crystal, symmetry, case, functional, remark, result
CaMnP2O8, "P-3, No. 147", calculated at 300 K, ML-r²SCAN+U, -, isotopically pure lattice thermal conductivity 2.2 W/(m K)
MoP (10-10) (P-6m2)/Ge (111) (Fd-3m) contact, -, -, ML-r²SCAN+rVV10 with HSE06 band edges, this method failed a lab check, electron barrier 0.6 eV
Nb3Au2–β-Ga2O3 (-201) interface, -, -, ML-DFT-r2SCAN, -, interface energy -0.6 J/m²
"InAs/In0.6875Al0.3125As0.875Sb0.125 heterostructure, (001) orientation, at the in-plane lattice constant of GaSb", -, -, ML-HSE06 with spin–orbit coupling, this method failed a lab check, electron barrier from the first layer into the second 0.4 eV
"PbTiO3/PbTi0.25Hf0.75O3 heterostructure, (001) orientation, at the in-plane lattice constant of Ba0.5Sr0.5Zr0.75Sn0.25O3", -, -, an ML model of a dielectric-dependent hybrid with spin–orbit coupling, this method failed a lab check, hole barrier from the first layer into the second 0.2 eV
Ca24InBi6Pd5Rh3, I-4, -, ML-DFT-r2SCAN, -, bulk modulus 38 GPa
W2Hg2O7, "R32, No. 155", calculated at 300 K, ML-DFT-r2SCAN, -, isotopically pure lattice thermal conductivity 1.9 W/(m K)
ordered Ta3.5Nb3.5Ge3, "Cmmm, No. 65", -, ML-DFT-r2SCAN, -, shear modulus 86 GPa
Tl2Cu2O5, "Pna21, No. 33", "interchange of one Cu atom and one Tl atom, charge: 0", ML-DFT-r2SCAN, -, energy to exchange two nearby atoms 1.1 eV
Sr3SiO, "Pnma, No. 62", Ag substituting for Sr, ML-r²SCAN+rVV10 with HSE06 band edges, further charges may be stable, transition level above valence band (0/-1) 0.0 eV
Fm-3m PbSe(110) on C2/c Nb2O5(100), -, -, ML-r²SCAN+rVV10 with HSE06 band edges, -, valence offset (film less substrate) 3.6 eV
(103)-oriented Zr3Se surface, "Pmmn, No. 59", -, ML-DFT-r2SCAN, -, work function 3.6 eV
Ca3Bi2O, Cmcm, -, ML-HSE06 with spin-orbit coupling, -, estimated band gap 0.0 eV
"amorphous zinc indium tungsten oxide (In/(Zn+In+W) = 0.38, W/(Zn+In+W) = 0.18)", -, -, ML-r²SCAN+rVV10, a learned potential made the glass, Young's modulus 86 GPa
Ca3B2O6, I4/mmm, (101) surface, an ML model of the study of adsorption in HSE06+D4 (starting from r²SCAN's structures), -, adsorption energy of F by HSE06+D4 0.9 eV
Cs2SnGeTe4, C2, "Cs vacancy, in the growth that favours it most", ML-r²SCAN+rVV10 with HSE06 band edges, further charges may be stable, formation energy with Fermi level in mid gap 0.6 eV
PtZn5Hf2O, "P4/mmm, No. 123", -, "ML-r²SCAN, quasi-harmonic to first order", -, mean linear thermal expansion at 300 K by r2SCAN 12 10⁻⁶/K
Lu4Ca3O9, "R3, No. 146", -, ML-DFT-r2SCAN, -, mean electron mass 0.5 m_e
V4FeNi3Te8, "Pm, No. 6", -, ML-r²SCAN+rVV10, -, estimated band gap 0.0 eV
strontium acetylide, "I4/mmm, No. 139", "Br interstitial, growth conditions giving the lowest defect formation energy", ML-r²SCAN with HSE06 band edges, further charges may be stable, formation energy with Fermi level in mid gap 3.2 eV
Ir2GaBiS6, "P21/m, No. 11", "Pb substituting for Bi, growth conditions giving the lowest defect formation energy", ML-r²SCAN with HSE06 band edges, further charges may be stable, formation energy with Fermi level in mid gap -0.1 eV
URbSbO6, "Imma, No. 74", -, ML-DFT-r2SCAN, -, hole mass 2.3 m_e
BiZr2, "I4/mmm, No. 139", -, ML-DFT-r2SCAN, -, shear modulus 28 GPa
ordered SrSe0.75S0.25, "P63mc, No. 186", -, ML-DFT-HSE06, -, estimated band gap 3.2 eV
Ta (110) coating on BaF2 (111), -, -, ML-r²SCAN+rVV10 with HSE06 band edges, -, electron barrier 2.4 eV
Zr2Pd2InBi, I-42d, -, ML-DFT-r2SCAN, -, estimated band gap 0.5 eV
LaMg3Bi3, R-3, "La vacancy, in the growth that favours it most", ML-r²SCAN+rVV10 with HSE06 band edges, further charges may be stable, formation energy with Fermi level in mid gap 1.1 eV
MnBeNi9Sb4Pt9, P3m1, -, ML-DFT-r2SCAN, -, shear modulus 52 GPa
Hf2ScY3P6, "C2/m, No. 12", -, ML-DFT-r2SCAN, -, energy of formation -1.7 eV/atom
BaHBr (001) (P4/nmm) deposited on Cu3TaTe4 (110) (P-43m), -, -, ML-r²SCAN+rVV10, this method failed a lab check, work of separation 0.4 J/m²
"a-Se-Te-Si-As (17 at.% Te, 15 at.% Si and 10 at.% As, balance Se)", -, -, an ML model of a learned potential, -, density 4.0 g/cm³
Re (0001) contact to ML PdSe2, -, -, ML-r²SCAN+rVV10, -, unrelaxed work of separation 4.0 J/m²